Estimates from a network trained on simulations for real and hypothetical materials (not simulated directly).

[ML-r2SCAN] SrCaZnAl (P-31m): permittivity at 633 nm (ε1) = -7.0
[ML-r2SCAN] Nb4Si (I4/m): permittivity at 633 nm (ε1) = -3.2
[ML-r2SCAN] rhombohedral PtIr2RuLa6 (R3, no. 146): permittivity at 633 nm (ε1) = 3.3
[ML-r2SCAN] tetragonal Co4Ti5Mg (P4/mmm, no. 123): permittivity at 633 nm (ε1) = 10.1
[ML-r2SCAN] monoclinic Au3Ag3ZnU8 (C2/m, no. 12): permittivity at 633 nm (ε1) = -7.2
[ML-r2SCAN] FeCoMnPt (Pmmm): permittivity at 633 nm (ε1) = 0.1
[ML-r2SCAN] Sc4FeCu2 (R-3m): permittivity at 633 nm (ε1) = -1.0
[ML-r2SCAN] hexagonal Sr2Lu (P63/mmc, no. 194): permittivity at 633 nm (ε1) = -5.7